Machine-learning estimates, not calculations

Crystal  Symmetry  Case  Functional  Remark  Result
monoclinic indium gallium zinc oxide InGaZnO4  P2/m  complex of an In vacancy and interstitial vanadium, ordered mixed crystal  estimated HSE  shallow levels aren't counted  transition level ε(+/0) measured from the VBM 1.42 eV
rutile (TiO2)  -  Ca–vacancy defect pair (Ca_Ti–V_O)  ML-predicted HSE  shallow levels aren't counted  transition level ε(2+/0) measured from the VBM 0.54 eV
rutile SnO2  P42/mnm  Ca on Sn's site next to Ga on Sn's site  ML-HSE  shallow levels aren't counted  transition level ε(2-/3-) measured from the VBM 2.06 eV
h-BN  P63/mmc  N on B's site next to Y on B's site  ML-HSE  shallow levels aren't counted  transition level ε(0/-) measured from the VBM 4.3 eV
wurtzite GaN  P63mc  interstitial Co next to interstitial Li  ML-estimated HSE  shallow levels aren't counted  transition level ε(2+/0) measured from the VBM 3.15 eV
3C-SiC  -  P–Cu defect pair (P_Si–Cu_i)  ML-estimated HSE  shallow levels aren't counted  transition level ε(2+/0) measured from the VBM 1.63 eV
alpha-quartz SiO2  -  Fe–Ge defect pair (Fe_Si–Ge_Si)  ML-estimated HSE  shallow levels aren't counted  transition level ε(+/0) measured from the VBM 0.89 eV
monoclinic hafnium zirconium oxide HfZrO4  Pc  Al–vacancy defect pair (Al_Hf–V_O), ordered mixed crystal  ML-estimated HSE  shallow levels aren't counted  transition level ε(0/-) measured from the VBM 4.37 eV